Every entry in this file is a machine-learned estimate of what the listed functional would return, not a calculated or measured result. Some random noise has been added.

According to estimated HSE06, the binding energy Eb (positive = bound) for neutral pair from neutral constituents for P on Si's site next to interstitial Ni in diamond cubic Si (Fd-3m) equals 0.6 eV.
This section concerns Ba on Si's site next to Ca on Ge's site in zinc-blende SiGe (F-43m, an ordered alloy), whose binding energy (positive if they attract) (between neutral defects) in estimated HSE06 is 2.5 eV.
Within the estimated HSE06 approximation, the binding energy (positive if they attract) (between neutral defects) for the complex formed by a substitutional Na atom and a substitutional Nb atom (Na_Ge–Nb_Ge) in α-Ge takes the value 2.5 eV.
The estimated HSE06 functional places the pair binding energy for neutral defects (isolated defects minus complex) for a hydrogen–molybdenum defect pair (H_i–Mo_i) in α-Ge at about 1.87 eV.
The binding energy Eb (neutral defects, positive = bound) that estimated HSE06 assigns to a Cr–Pt defect pair (Cr_Si–Pt_i) in zinc-blende SiGe (F-43m, ordered mixed crystal) is 1.9 eV.
With estimated HSE06, the pairing energy (neutral pair from neutral constituents, energy cost of separating the pair) for a substitutional In atom complexed with a substitutional Sr atom in diamond-cubic Ge is about 0.2 eV.
Entry for a vacancy whose nearest neighbours include two S and two N in diamond cubic Si (Fd-3m) (remark: all defects neutral): estimated HSE06 cumulative binding energy = about 10.7 eV.
For a system consisting of the vanadium interstitial adjacent to a Ru substitutional in Si, the estimated HSE06 Eb (energy released on pairing) for neutral pair from neutral constituents is about 2.0 eV.
Going by estimated HSE06, the total association energy (energy released when the vacancy and all dopants come together, all species neutral) for a vacancy whose nearest neighbours include one Zn and two P in Si should be 5.2 eV.
In the estimated HSE06 description of a nickel–platinum defect pair (Ni_Si–Pt_Si) in diamond cubic Si, the association energy (isolated defects minus complex) for neutral pair from neutral constituents is about 0.4 eV.
The binding energy (neutral pair from neutral constituents, energy released on pairing) for the Se(Si)–Ta(Si) complex in Si (elemental silicon), according to estimated HSE06, is about 1.4 eV.
Q: What is the estimated HSE06 interstitial trapping energy (energy before capture minus energy after, neutral charge states throughout) for the B interstitial attached to a complex of one vacancy and two Te on adjoining lattice sites in diamond cubic Si? A: 4.49 eV.
Question: For interstitial Hf next to interstitial Pd in diamond cubic Si (Fd-3m), what is the association energy (neutral defects, positive = bound) in estimated HSE06? Answer: 1.5 eV.
Modelling the chromium-niobium pair (Cr$_\text{Ge}$–Nb$_\text{i}$) in α-Ge with estimated HSE06, one finds that the binding energy (energy released on pairing) for neutral defects is 2.71 eV.
For the Cl interstitial adjacent to the B interstitial in Ge (germanium), estimated HSE06 gives the binding energy (neutral pair from neutral constituents, positive means attraction) as 1.55 eV.
Density functional theory with estimated HSE06 puts the E_bind (neutral pair from neutral constituents, isolated defects minus complex) for a defect pair of an interstitial Al atom and substitutional C in α-Ge at about 1.6 eV.
For interstitial Zn bound to a monovacancy with four Mg substituted in its first shell in diamond cubic Si (Fd-3m), we find the estimated HSE06 trap binding energy (last interstitial only, all species neutral, positive if trapped) to be 3.5 eV.
Within estimated HSE06, the binding energy of the added interstitial for a single W interstitial bound to a cluster of three Zn substituted next to a vacancy in silicon (remark: all defects neutral) comes to 2.1 eV.
